Surrogate-model predictions for known or invented materials (not calculations).

Formula; Space group; Case; Functional; Remark; Result
β-Al1.25In0.25Ga0.5O3/β-In0.25Ga1.75O3 heterojunction on β-Al0.25Ga1.75O3(−201); -; -; an ML model of a dielectric-dependent hybrid+SOC; this method failed a lab check; hole barrier from the first layer into the second -0.27 eV
amorphous Si77H20N3 at 2.162 g/cm³; -; -; ML-r2SCAN+rVV10; a learned potential made the glass; formation energy 0.19 eV/atom
triclinic Na2BiSbS4; P-1; -; ML-r²SCAN; -; electronic permittivity by r2SCAN 7.46
trigonal thallium gallium phosphide (TlGa5P6); P31m; -; ML-r2SCAN+rVV10; -; shear modulus 50 GPa
cubic intermetallic Y2NiZn; Fm-3m; -; ML-GGA-PBEsol; -; predicted band gap 0.00 eV
BaCaIr2N2; Pmma; -; ML-r²SCAN; -; predicted band gap 0.00 eV
Sc3RhO6; R3; -; ML-HSE; -; electronic permittivity 4.68
triclinic scandium molybdenum zinc oxide (ScMoZnO2); P1; -; ML-r²SCAN; without LO-TO splitting; highest zone-center phonon frequency 591 cm⁻¹
orthorhombic RbNaMgAs2O7; Cmc2_1; -; ML-HSE; -; predicted band gap 5.30 eV
monoclinic B4C2SeS; P2_1/m; -; ML-r²SCAN; without LO-TO splitting; highest zone-center phonon frequency 1177 cm⁻¹
monoclinic Ca2YSbO6; Pc; -; ML-r²SCAN; -; mean electron effective mass 0.58 electron masses
monoclinic Al2Ge2O7; C2/c; hydrogen interstitial (H_i), Δμ at the growth limit of lowest defect ΔH_f; ML-r2SCAN with HSE06 band edges; further charges may be stable; formation energy with Fermi level in mid gap 0.43 eV